Output of a DFT surrogate (not calculations):

## Ca2Mo3O8 [P63mc], at 300 K
ML-r2SCAN results
isotopically pure lattice thermal conductivity: 7 W/(m K)

## hexagonal Sr₃YScAl₃Ag₄ [P6̄m2, hexagonal]
ML-r2SCAN results
plasma frequency: 3.1 eV

## amorphous Ag–Si–Se (23 at.% Ag, 22 at.% Si and 55 at.% Se)
ML-r²SCAN with HSE06's shift results
remark: a learned potential made the glass; this method failed a lab check
estimated Tauc gap: 1.7 eV

## amorphous Si76Ta19Al5 oxynitride with 17% N
ML-r2SCAN results
remark: a learned potential made the glass
formation energy: -2.5 eV/atom